According to ML-r2SCAN+rVV10, triclinic Sr₄Ti₁₁O₂₆ (space group P1) has a bulk elastic modulus of 145 GPa.
At the ML-r²SCAN level, rhombohedral La₂GaB₃ (space group R-3m) shows a bulk elastic modulus of 92 GPa.
According to ML-r²SCAN, tetragonal ZrCuAs₂ (space group P4/nmm) has a bulk elastic modulus of 123 GPa.
According to ML-r²SCAN, tetragonal TbOCl (space group P4/nmm) has a bulk elastic modulus of 84 GPa.
At the ML-r2SCAN+rVV10 level, hexagonal Hf₆CoBi₂ (space group P-62m) shows a bulk elastic modulus of 127 GPa.
At the ML-r²SCAN level, Li3Sc5O8 (space group P-4m2) shows a bulk elastic modulus of 162 GPa.
At the ML-r²SCAN level, orthorhombic CaDy₂Nb₂WN₆ (space group Cmcm) shows a bulk elastic modulus of 241 GPa.
According to ML-r²SCAN, Be7ZnSe8 (space group Pm) has a bulk elastic modulus of 76 GPa.
According to ML-r2SCAN+rVV10, monoclinic Bi₂₄CuIn₇S₄₈ (space group Cm) has a bulk elastic modulus of 36.4 GPa.
At the ML-r²SCAN level, rhombohedral Ca₂Th₂N₃ (space group R-3m) shows a bulk elastic modulus of 68 GPa.
At the ML-r2SCAN+U level, triclinic LiCo₂As₃O₁₀ (space group P-1) shows a bulk elastic modulus of 80 GPa.
At the ML-r²SCAN level, La2RhPt7P (space group Amm2) shows a bulk elastic modulus of 176 GPa.
According to ML-r²SCAN, tetragonal HfNb₂Bi (space group P4₂/mmc) has a bulk elastic modulus of 144 GPa.
At the ML-r2SCAN+rVV10 level, tetragonal BaAgCuGeS₄ (space group I-4) shows a bulk elastic modulus of 58 GPa.
At the ML-r²SCAN level, monoclinic Sn₈Mg (space group C2/m) shows a bulk elastic modulus of 43.6 GPa.
According to ML-r2SCAN+rVV10, orthorhombic SrMgS₂ (space group Pnma) has a bulk elastic modulus of 53 GPa.